Estimates for ideal, clean interfaces

{"formula": "W(110) [Pm-3n] grown on CoAl(110) [Pm-3m]", "xc": "ML-predicted r²SCAN+rVV10", "ideal work of separation (W_sep) [J m-2]": 4.57}
{"formula": "Ge(100) [Fd-3m] grown on SrZn2P2(10-11) [P-3m1]", "xc": "ML-predicted r²SCAN+rVV10", "ideal work of separation (W_sep) [J m-2]": 0.9}